Surrogate-model predictions

| Crystal | System | Method | Result |
|---|---|---|---|
| rutile SnO₂ | Br_O–Ga_Sn pair | ML-estimated HSE06 | E_bind for (Br_O–Ga_Sn)⁰ formed from Br_O⁺¹ + Ga_Sn⁻¹ (energy cost of separating the pair) 1.08 eV |
| ZnO | La_Zn–Coᵢ pair | estimated HSE06 | E_bind for (La_Zn–Coᵢ)⁺² formed from La_Zn⁺¹ + Coᵢ⁺¹ (energy cost of separating the pair) -0.5 eV |